Surrogate-model predictions

Task: estimate the ML-estimated r²SCAN+rVV10 result for RuSi(100) (P213) grown on NdPO4(010) (P21/c).
Answer: work of separation W_sep 0.72 J/m²

Task: estimate the ML-estimated r²SCAN+rVV10 result for LaNi2(111) (Fd-3m) grown on Pt2Te3(0001) (R-3m).
Answer: work of separation W_sep 1.65 J/m²